Compound & Symmetry & Theory & Hole effective mass m$_{h}$* [mₑ] \\
\hline
trigonal Na$_{3}$Np$_{5}$Ag$_{2}$P$_{10}$O$_{40}$ & #143 & ML-r²SCAN & 31.0 \\
C10H6O4 & Fdd2 & ML-r2SCAN+rVV10 & 5.5 \\